ML estimates:

Sr2TiCoGe3Ir8 in C2/m; ML-DFT (r2SCAN); G-modulus: 77 GPa
monoclinic Zr$_4$NbRh in C2/m, (110) surface plane; ML-DFT (r2SCAN); work function Φ: 3.52 eV
MnNH·NH3 in P21/c, Mn and N on each other's sites, charge: 0; ML-DFT (r2SCAN); energy required to interchange two atoms on nearby lattice sites: 4.04 eV
P4/nmm NdOCl(001) on C2/m Al2O3(100); ML-r2SCAN+rVV10 (remark: this method failed a lab check); work of separation W$_{sep}$: 0.30 J/m^2
glassy Ga$_{0.04}$As$_{0.28}$Te$_{0.68}$; ML-r2SCAN with HSE06's shift (remark: a learned potential made the glass; this method failed a lab check); estimated optical band gap E$_g$ from the Tauc plot: 0.67 eV
tetragonal Th$_2$TiN$_4$ in P4$_1$22; ML-DFT (r2SCAN); estimated energy gap: 1.06 eV
BiGaO$_3$/Sr$_{0.5}$Ba$_{0.5}$TiO$_3$ interface (substrate: GdScO$_3$(001)); an ML model of a dielectric-dependent hybrid + spin-orbit coupling (remark: this method failed a lab check); conduction band offset E$_c$(Ba$_{0.5}$Sr$_{0.5}$TiO$_3$) − E$_c$(BiGaO$_3$): -0.45 eV
monoclinic BaGe$_2$O$_5$ (barium digermanate) in C2/c, temperature: 300; ML-DFT (r2SCAN); average LTC at 300 K excluding isotope scattering, from r2SCAN Boltzmann transport calculations: 3.06 W m⁻¹ K⁻¹
Mo5Ir24W15Br8 in I4/mmm; ML-DFT (r2SCAN); enthalpy of formation: -0.29 eV per atom
C12H13BrN2O in Pmn21; ML-hybrid DFT (HSE06); estimated energy gap: 4.05 eV
Ta$_5$B$_6$ (010) (Cmmm) on CuAlS$_2$ (110) (I$\bar{4}$2d); ML-r2SCAN+rVV10 (remark: this method failed a lab check); work of separation W$_{sep}$: 2.01 J/m^2
monoclinic Cs$_2$Ag$_3$KBr$_6$ in C2/m; ML-r2SCAN+rVV10; conduction-band effective mass: 0.36 m0